crystal  functional  remark  estimated Tauc-plot optical bandgap [eV]
melt-quenched amorphous Si29.8Ca3.5Mg1.8O64.9  ML-r²SCAN with HSE06's shift  a learned potential made the glass; this method failed a lab check  7.04
melt-quenched amorphous B27.8Si15O28.6N28.6  ML-r²SCAN with HSE06's shift  a learned potential made the glass; this method failed a lab check  4.86
melt-quenched amorphous Zr14.7Sn14.1P3.9O67.3  ML-r²SCAN with HSE06's shift  a learned potential made the glass; this method failed a lab check  4.10
melt-quenched amorphous Nb22Te5Zr2.7O70.3  ML-r²SCAN with HSE06's shift  a learned potential made the glass; this method failed a lab check  3.96
amorphous Y27La27Hf24Fe22 oxide  ML-r²SCAN with HSE06's shift  a learned potential made the glass; this method failed a lab check  4.47
melt-quenched amorphous silicon-arsenic-selenium-sulfur (17 at.% Si, 28 at.% As, 48 at.% Se and 7 at.% S)  ML-r²SCAN with HSE06's shift  a learned potential made the glass; this method failed a lab check  1.87
melt-quenched amorphous arsenic-antimony-tellurium (26 at.% As, 34 at.% Sb and 40 at.% Te)  ML-r²SCAN with HSE06's shift  a learned potential made the glass; this method failed a lab check  0.53
melt-quenched amorphous Si24Al8.9Zn2.9O64.2  ML-r²SCAN with HSE06's shift  a learned potential made the glass; this method failed a lab check  5.83